Estimates for ideal, clean interfaces

surrogate r²SCAN+rVV10 gives TaS₂(0001) on top of Cu₃Ge(001) a work of separation of 1.14 J/m².
surrogate r²SCAN+rVV10 predicts that Ho(0001) on top of W₅Si₃(110) has a work of separation of 3.76 J/m².
surrogate r²SCAN+rVV10 gives Re(10-10) on top of LaRh₂(100) a work of separation of 3.81 J/m².
surrogate r²SCAN+rVV10 gives hexagonal NbN(10-11) on top of CoB(110) a work of separation of 4.43 J/m².
surrogate r²SCAN+rVV10 predicts that P63/mmc TaS2(0001) on R-3m Pt2Te3(0001) has a work of separation of 0.38 J/m².
surrogate r²SCAN+rVV10 gives ZrN(100) on top of V₅Si₃(100) a work of separation of 4.85 J/m².
surrogate r²SCAN+rVV10 predicts that BaZrO₃(110) on top of CdSnP₂(101) has a work of separation of 0.88 J/m².
surrogate r²SCAN+rVV10 gives SrPd₂(111) on top of Al(100) a work of separation of 2.29 J/m².
surrogate r²SCAN+rVV10 predicts that Pnma Ir3Si4(100) on P63/mmc YCuO2(10-10) (remark: this method failed a lab check: work of separation) has a work of separation of 2.34 J/m².
surrogate r²SCAN+rVV10 predicts that TiAl(101) on top of trigonal GeO₂(10-11) (remark: this method failed a lab check: work of separation) has a work of separation of 2.71 J/m².
surrogate r²SCAN+rVV10 predicts that TiAl(101) on top of cubic C(110) (remark: this method failed a lab check: work of separation) has a work of separation of 5.05 J/m².
surrogate r²SCAN+rVV10 predicts that Pm-3n V3Sn(100) on P43212 Y2Ge2O7(001) (remark: this method failed a lab check: work of separation) has a work of separation of 2.42 J/m².